Predictions of a model fitted to DFT:

When amorphous SiTaOxNy (Si:Ta = 94:6, O:N = 94:6) is calculated with ML-HSE06 (remark: a learned potential made the glass), the predicted gap with tail states is 4.69 eV. We ran ML-HSE06 on amorphous Se₆₂As₂₉Si₉ (remark: a learned potential made the glass) and found that its predicted gap without tail states is 2.41 eV.